Calculated results with some random noise added

| Formula | Space group | System | Functional | Remark | Result |
|---|---|---|---|---|---|
| monoclinic HfO2 | - | complex formed by a Sc dopant on a Hf site and a Sn dopant on a Hf site | approximate hybrid DFT (HSE06) | - | association energy for neutral pair from neutral constituents (positive means attraction) -0.07 eV |
| bixbyite In2O3 | Ia-3 | Mg on In's site next to Zr on In's site | approximate hybrid DFT (HSE06) | - | association energy for Mg_In′ + Zr_In^• -> (Mg_In-Zr_In)^× (positive means attraction) 0.27 eV |
| gallium nitride (GaN) | - | complex formed by a Zn dopant on a Ga site and F at an interstitial site | approximate hybrid DFT (HSE06) | Zn_Ga–F_i can rearrange into a lower defect; F_i can rearrange into a lower defect | association energy for E_F at midgap (positive means attraction) -0.23 eV |
| alpha-Al2O3 | R-3c | complex formed by a Ca dopant on an Al site and a Ca dopant on an Al site | approximate hybrid DFT (HSE06) | the host may rearrange around Ca_Al–Ca_Al(+2); the host may rearrange around Ca_Al–Ca_Al(+1) | charge-state transition level (+2/+1) under the CBM 7.99 eV |
| Ge | - | complex formed by a substitutional Al impurity and a substitutional B impurity | approximate hybrid DFT (HSE06) | - | association energy for E_F at the CBM (positive means attraction) -0.19 eV |
| ordered Hf0.5Zr0.5O2 | Pc | complex formed by a Ga dopant on a Hf site and a Si dopant on a Hf site, ordered alloy | approximate hybrid DFT (HSE06) | - | charge-state transition level (0/-1) referenced to the VBM 1.03 eV |
| hexagonal BN | - | complex formed by a Si dopant on a B site and a vacant N site | approximate hybrid DFT (HSE06) | - | association energy for Si_B′ + Va_N′ -> (Si_B-Va_N)′′ (positive means attraction) 3.35 eV |
| magnesium oxide (MgO) | - | complex formed by a Li dopant on a Mg site and a Li dopant on a Mg site | approximate hybrid DFT (HSE06) | - | charge-state transition level (-1/-2) referenced to the VBM 1.44 eV |
| gallium arsenide (GaAs) | - | complex formed by a N dopant on an As site and a S dopant on an As site | approximate hybrid DFT (HSE06) | - | association energy for N_As^× + S_As^• -> (N_As-S_As)^• (positive means attraction) -0.4 eV |
| monoclinic ZrO2 | P21/c | complex formed by a Nb dopant on a Zr site and a Sc dopant on a Zr site | approximate hybrid DFT (HSE06) | - | charge-state transition level (+1/0) referenced to the VBM 0.13 eV |
| Si | - | complex formed by a substitutional Sb impurity and a substitutional Se impurity | approximate hybrid DFT (HSE06) | - | association energy for Sb_Si^• + Se_Si^• -> (Sb_Si-Se_Si)^•• (positive means attraction) -0.42 eV |
| α-quartz SiO2 | - | complex formed by an As dopant on a Si site and a Sn dopant on a Si site | approximate hybrid DFT (HSE06) | the host may rearrange around As_Si–Sn_Si(-1) | charge-state transition level (+1/-1) referenced to the VBM 3.89 eV |